Calculated results with some random noise added

We ran approximate HSE06 on Ti on Al's site next to Zr on Al's site in α-Al2O3 and found that its binding energy for all-neutral constituents is 1.27 eV.